Properties predicted by machine learning for possibly hypothetical materials (not simulated directly)

Calculations on the InGaAs (In fraction 0.5625)–InAs heterointerface on a (001) InAs substrate with ML-HSE06 + spin-orbit coupling (remark: this method failed a lab check) yield an electron barrier from the first layer into the second layer of -0.06 eV.
With ML-r²SCAN+U+rVV10, we obtain for Cr3Cl5F (space group Cmmm) an effective mass of electrons of 5.1 m₀.
With ML-r²SCAN+rVV10, we obtain for amorphous C64Ta26H10 at 2.204 g/cm³ (remark: a learned potential made the glass) a modulus of elasticity in tension of 204 GPa.
Calculations on amorphous Al0.79Si0.21OxNy (N/(N+O) = 0.1) with ML-HSE (remark: a learned potential made the glass) yield a predicted gap with tail states of 4.62 eV.
With ML-r²SCAN+rVV10, we obtain for cubic C (110) deposited on tetragonal SnO2 (100) (remark: this method failed a lab check) a work of separation W_sep of 2.54 J m⁻².
With ML-r²SCAN, we obtain for the (100) surface of Mg3Cu3AgBi8O13 (space group Immm) a specific surface energy of 0.43 J m⁻².
Calculations on Sn3Cd on amorphous HfO2 with 7 O/nm² between them with ML-r²SCAN (remark: a learned potential made the glass; this method failed a lab check) yield an effective workfunction Φ_eff of 4.79 eV.
With ML-r²SCAN+rVV10, we obtain for amorphous Si59H39O2 (2.268 g/cc) (remark: a learned potential made the glass) a ΔE_form of 0.14 eV atom⁻¹.
Calculations on hexagonal SrAgP (10-10) deposited on antifluorite K2S (110) with ML-r²SCAN+rVV10 (remark: this method failed a lab check) yield a work of separation W_sep of 0.61 J m⁻².
With ML-r²SCAN, we obtain for GaRhRuMn (space group F-43m) a formation energy per atom of -0.48 eV atom⁻¹.
With an ML model of a dielectric-dependent hybrid + spin-orbit coupling, we obtain for the SrTiO3–CaSnO3 heterointerface on a (001) CaSnO3 substrate (remark: this method failed a lab check) an electron barrier from the first layer into the second layer of 0.46 eV.
Calculations on Ba2Sr5Bi3P2 (space group Cm) with ML-r²SCAN+rVV10 yield a Drude plasma frequency of 1.24 eV.
With ML-GGA-PBEsol, we obtain for Ti3Pb (space group Pnma) a compression modulus of 111 GPa.
With ML-r²SCAN+rVV10, we obtain for amorphous Te43S22Hf19Ga16 (remark: a learned potential made the glass) a material density of 6.16 g/cm^3.
Calculations on the (01-12) surface of InAlNbTi5 (space group R3) with ML-RPBE yield an adsorption energy of atomic nitrogen at the GGA-RPBE level of -2.83 eV.
With ML-r²SCAN, we obtain for CrKO3 (space group Pm-3m) a predicted band gap E_g of 0.00 eV.
Calculations on a substitutional promethium impurity at the cadmium site (Pm_Cd) in HfCd3O5 (space group P4/nmm) with ML-r²SCAN with HSE06 band edges (remark: further charges may be stable; 4f levels left out) yield an ε(1+/0) − E_v of 2.20 eV.
Calculations on Sr-terminated SrHfO3 (010) with a Co (0001) overlayer with ML-r²SCAN+rVV10 with HSE06 band edges yield an electron barrier height of 2.30 eV.
Calculations on the amorphous Al2O3–Mo3W interface with ML-r²SCAN (remark: a learned potential made the glass) yield a work of separation W_sep without relaxation of 2.32 J m⁻².
With ML-r²SCAN, we obtain for amorphous ZrO2-doped Bi2O3 (7.7 mol% ZrO2) (remark: a learned potential made the glass) a zero-frequency dielectric constant of 25.5.
With ML-r²SCAN, we obtain for NbVMo2 (space group Pmma) a predicted band gap E_g of 0.00 eV.
Calculations on the (001) surface of Lu2AgO4H (space group P21/m) with ML-r²SCAN yield an ionisation energy of 4.32 eV.
Calculations on the amorphous Al2O3–Re3Pb interface with ML-r²SCAN (remark: a learned potential made the glass) yield a work of separation W_sep without relaxation of 0.22 J m⁻².
With ML-r²SCAN, we obtain for PtNaKP2 (space group P3) a high-frequency dielectric constant ε_∞ of 10.1.
With ML-HSE, we obtain for CdNa2O2 (space group Immm) a predicted band gap E_g of 2.13 eV.
With ML-r²SCAN+rVV10, we obtain for cementite-type Cr3C (001) deposited on tetragonal Ba2SnO4 (001) (remark: this method failed a lab check) a work of separation W_sep of 1.61 J m⁻².
With ML-r²SCAN, we obtain for amorphous Al2O3-ZnO-Ga2O3 (30.3 mol% Al2O3 and 10.6 mol% Ga2O3, balance ZnO) (remark: a learned potential made the glass) a zero-frequency dielectric constant of 10.2.
Calculations on ZrSc2O5 (space group Cmcm) with ML-r²SCAN, quasi-harmonic to first order yield a direction-averaged linear expansion coefficient α_L(300 K) computed with the r2SCAN functional of 4.8 ppm/°C.
Calculations on D8m W5Si3 (100)/hexagonal CuScO2 (10-10) with ML-r²SCAN+rVV10 with HSE06 band edges (remark: this method failed a lab check) yield an electron barrier height of 1.64 eV.
Calculations on the (02-1) surface of C17H14O4 (space group P-1) (from the bulk band edges) with ML-r²SCAN+rVV10 yield an ionisation energy of 5.51 eV.
Calculations on amorphous SiO2/HfO2 with an oxide layer of 75% Li and 25% Zr with ML-r²SCAN (remark: a learned potential made the glass; this method failed a lab check; the HfO2 is largely crystalline) yield a threshold voltage shift of -0.739 V.
Calculations on amorphous Co84B13Y3 with ML-r²SCAN (remark: a learned potential made the glass) yield a material density of 8.32 g/cm^3.